Provenance: each value below was estimated by a machine-learned model emulating the named method, and none was calculated or measured. Some random noise has been added.

The ML-estimated r2SCAN functional places the dopant segregation energy (best interface site relative to the semiconductor interior, negative if the interface is preferred) for a single Li interstitial in the interfacial region of NiP3/Si(110) (remark: an idealized interface) at -0.9 eV.
We consider Sb at a site normally held by W immediately neighbouring Si substituting for W in WS2 (P63/mmc), for which the ML-estimated HSE06 defect-pair binding energy (all species neutral, positive for attraction) is 0.8 eV.
If ML-estimated r2SCAN is used for an interface holding Mg at a coverage of 2/3 ML between In(101) and rock salt-type VC(001) (remark: not checked against measurements), the resulting work of separation after relaxation is 1.2 J/m².
If ML-estimated r2SCAN is used for N occupying one Si site in the interfacial region of ZrRh3 (relaxed from COD 1539035)/Si(001) (remark: an idealized interface), the resulting segregation energy (energy change on moving the dopant from inside the semiconductor to its most stable interface site) is -2.27 eV.
Here the work of adhesion (energy per area to part the interface into relaxed surfaces, leaving the impurity where the energy is lower) for an overlayer of W(110) on quartz-type SiO2(0001) with 0.18 ML of Si at the buried interface (remark: not checked against measurements) is given by ML-estimated r2SCAN as 0.1 J/m².
Checked the ML-estimated HSE06 binding energy (neutral pair relative to its separate neutral parts, positive if bound) for F occupying one O site paired with a single C atom replacing O at nearest-neighbour distance in litharge-type SnO and got about 1.2 eV.
Density functional theory with ML-estimated HSE06 puts the neutral-pair binding energy (positive when the pair is more stable than its separate neutral parts) for the Cr_i defect captured by a vacancy on the O sublattice in anatase TiO2 at 0.4 eV.
